Estimates from a network trained on simulations for real and hypothetical materials.

We ran ML-r2SCAN on HoPdIn (Pm) and found that its resistivity ρ at 300 K is 46.0 μΩ cm. We ran ML-r2SCAN on W₅OsSi₂ (P4mm) and found that its resistivity ρ at 300 K is 25.5 μΩ cm. When Pt₈Ga (I4/mmm) is calculated with ML-PBEsol, the resistivity ρ at 300 K is 15.9 μΩ cm. When AgIn₂ (R3) is calculated with ML-r2SCAN, the resistivity ρ at 300 K is 15.8 μΩ cm. When Sc2SbAs (I4mm) is calculated with ML-r2SCAN, the resistivity ρ at 300 K is 23.6 μΩ cm. We ran ML-r2SCAN on ScW (Pm-3m) and found that its resistivity ρ at 300 K is 36.9 μΩ cm. When YSc5Al4 (P4/mmm) is calculated with ML-r2SCAN, the resistivity ρ at 300 K is 39.5 μΩ cm. When Nb₃V₂W₃ (Immm) is calculated with ML-r2SCAN, the resistivity ρ at 300 K is 12.3 μΩ cm. When Ti₅Ni₄N (R-3m) is calculated with ML-r2SCAN, the resistivity ρ at 300 K is 117 μΩ cm. We ran ML-r2SCAN on ordered ZrSi₀.₅Sn₀.₅ (I4/mmm) and found that its resistivity ρ at 300 K is 27.4 μΩ cm. When Li9In12Ni3Sn10 (R3) is calculated with ML-r2SCAN, the resistivity ρ at 300 K is 35.7 μΩ cm. We ran ML-r2SCAN on Li7Zr4Ti3Cd2N8 (P63/mmc) and found that its resistivity ρ at 300 K is 33.3 μΩ cm. We ran ML-PBEsol on Sr4Li3MgZn18Cu12 (C2/m) and found that its resistivity ρ at 300 K is 21.0 μΩ cm. We ran ML-r2SCAN on Ti₃Nb₂CN₄ (P-3m1) and found that its resistivity ρ at 300 K is 34.1 μΩ cm. When Hf₂TeP (P6₃/mmc) is calculated with ML-PBEsol, the resistivity ρ at 300 K is 28.1 μΩ cm. When Cu9Bi3Pd2Pt3Au2 (C2/m) is calculated with ML-r2SCAN, the resistivity ρ at 300 K is 15.5 μΩ cm. We ran ML-r2SCAN on Sr₃Y₆Si₄Au₁₂ (P-3) and found that its resistivity ρ at 300 K is 93 μΩ cm. We ran ML-r2SCAN on Ba2Ga4Al (P21/m) and found that its resistivity ρ at 300 K is 79 μΩ cm. We ran ML-r2SCAN on NbRhTe₅ (Cmcm) and found that its resistivity ρ at 300 K is 74 μΩ cm. We ran ML-PBEsol on Co₂Ge (P-62m) and found that its resistivity ρ at 300 K is 45.2 μΩ cm. When La₂CSe (R-3m) is calculated with ML-PBEsol, the resistivity ρ at 300 K is 94 μΩ cm. We ran ML-r2SCAN on Cr4GeSe3 (I4/mmm) and found that its resistivity ρ at 300 K is 57 μΩ cm. We ran ML-PBEsol on Mn₆Al₅Si₆ (I4mm) and found that its resistivity ρ at 300 K is 61 μΩ cm. We ran ML-r2SCAN on Zr₂TiC₃ (P-3m1) and found that its resistivity ρ at 300 K is 17.2 μΩ cm. We ran ML-r2SCAN on Ta5SnWS12 (I4/mmm) and found that its resistivity ρ at 300 K is 122 μΩ cm. When ZrAu (P4/nmm) is calculated with ML-r2SCAN, the resistivity ρ at 300 K is 16.2 μΩ cm. When Hf₉Pd₄Pt (P4/mmm) is calculated with ML-r2SCAN, the resistivity ρ at 300 K is 37.0 μΩ cm. When YPtSi (Cmcm) is calculated with ML-r2SCAN, the resistivity ρ at 300 K is 29.7 μΩ cm. We ran ML-PBEsol on PdAu₂Si₂ (I4/mmm) and found that its resistivity ρ at 300 K is 15.6 μΩ cm. We ran ML-PBEsol with spin–orbit coupling on Hf₂NbC₃ (P-3m1) and found that its resistivity ρ at 300 K is 22.8 μΩ cm. We ran ML-r2SCAN on Y2Ga5 (I4/mmm) and found that its resistivity ρ at 300 K is 32.0 μΩ cm. We ran ML-PBEsol with spin–orbit coupling on Mg₃Co₂AsPd (C2) and found that its resistivity ρ at 300 K is 45.1 μΩ cm.